crystal	space group	case	theory	result
Mg2Zr3Sb4	C2/m	-	ML-r²SCAN+rVV10	interband ε2 (5 eV) 11.7
Nb3SeBr6F	P3m1	-	ML-r²SCAN + spin-orbit coupling	r2SCAN gap with the coupling 0.94 eV
Co3FeGeAsO10	P-3	-	ML-r²SCAN+U shifted to the HSE06 gap	refractive index at 589 nm 2.35
TlTaOBr4	C2	at 300 K	ML-r²SCAN+rVV10	isochoric heat capacity 1.44 MJ/(m³ K)
GeNbSe2	P-6m2	-	ML-DFT (r2SCAN)	mean interband ε2 from 800 to 2500 nm 13.4
Hg2CoLa6	P1	-	ML-DFT (r2SCAN)	log moment slope with log volume 5.18
Os4Ta3Li	R-3m	-	ML-DFT (r2SCAN)	lowest plasma frequency 2.08 eV
MgSrZnP2	Cmc2_1	temperature: 300 K	ML-r²SCAN+rVV10	lattice thermal conductivity 2.87 W/(m K)
GaPtCa2	P4/mmm	-	ML-DFT (r2SCAN)	states at Fermi level with spin-orbit coupling 0.467 per eV per atom
C30H30N2O16La2	P-1	-	ML-r²SCAN+rVV10 shifted to the HSE06 gap	Abbe number 25.9
Al2CsSb3SeS2	P4_2/mnm	temperature: 300 K	ML-r²SCAN+rVV10	median lifetime (heat carriers) 6.9 ps
SnSrBa	Pnma	-	ML-DFT (r2SCAN)	ionic permittivity 12.6
Zn3Zr5Hf2SrN12	C2/m	(001)-oriented surface	ML-DFT (r2SCAN)	estimated gap at face 1.01 eV
CuInO2 (01-12) [R-3m] on top of HgCdTe2 (112) [P-4m2] [zincblende (110)]	-	-	ML-r²SCAN+rVV10 with HSE06 band edges	conduction offset (film less substrate) 0.67 eV
Ga3NSe3	Pmn21	-	ML-DFT (r2SCAN)	mean longitudinal polar phonon 33.7 meV
copper metasilicate (CuSiO3)	P2_1/c	-	ML-hybrid DFT (HSE06)	birefringence 0.109
Bi2ScAsS3	P2_1/c	-	ML-r²SCAN+rVV10 shifted to the HSE06 gap	birefringence at 589 nm 0.78
Sn3Ca2	Pnna	-	ML-r²SCAN+rVV10	resistivity times mean free path along best axis 19.0 ×10⁻¹⁶ Ω m²
BiLuCl6	R-3	-	ML-r²SCAN+rVV10	density 4.25 g/cm³
Y3Ga21HgAs2O42	I212121	-	ML-DFT (r2SCAN)	largest longitudinal e 0.60 C/m²
Al2CuTe3	C2	-	ML-r²SCAN+rVV10	elastic constant (C44) 26.4 GPa
La2CaO2	I4/mmm	-	ML-r²SCAN+rVV10	resistivity times mean free path along best axis 23.8 ×10⁻¹⁶ Ω m²
SrAuGe	P-62m	-	ML-DFT (r2SCAN)	interband ε2 (5 eV) 5.92
MgSrO2	Cmcm	-	ML-r²SCAN+U	widest phonon gap 7 cm-1